PdCa8Si2O14 in C2, No. 5 / ML-r²SCAN / elastic modulus c44: 44.5 GPa
SeGeF6 in C2/m, No. 12 / ML-r2SCAN+rVV10 / elastic modulus c44: 17.0 GPa
ZrNi2Ba3O9 in P63mc, No. 186 / ML-r2SCAN+U / elastic modulus c44: 51.6 GPa
Co2Y3B2N3 in I4/mmm, No. 139 / ML-r²SCAN / elastic modulus c44: 114.9 GPa
SbCl3 in R-3, No. 148 / ML-r2SCAN+rVV10 / elastic modulus c44: 6.5 GPa
Ta2Zr3As3 in P63/mcm, No. 193 / ML-r²SCAN / elastic modulus c44: 58.9 GPa
Y2Co3La5 in I213, No. 199 / ML-r²SCAN / elastic modulus c44: 12.8 GPa
Pr2YZn3O9 in P-3m1, No. 164 / ML-r²SCAN / elastic modulus c44: 51.0 GPa
Gd4Se4O11 in Pbam, No. 55 / ML-r2SCAN+U / elastic modulus c44: 38.6 GPa
CuRh3Ba2 in R-3m, No. 166 / ML-r²SCAN / elastic modulus c44: 23.2 GPa
Pt3PdTi2Si4 in P-4m2, No. 115 / ML-r²SCAN / elastic modulus c44: 63.4 GPa
MnScCrS4 in Imma / ML-r²SCAN / elastic modulus c44: 38.9 GPa
Ir2Pb2O7 in Fd-3m, No. 227 / ML-r²SCAN / elastic modulus c44: 94.6 GPa
Au2PdMg4 in R-3m, No. 166 / ML-r²SCAN / elastic modulus c44: 36.2 GPa
W2MgO5 in Cmcm, No. 63 / ML-r2SCAN+U / elastic modulus c44: 50.1 GPa
FeCu2I4 in I-42m, No. 121 / ML-r2SCAN+U+rVV10 / elastic modulus c44: 11.1 GPa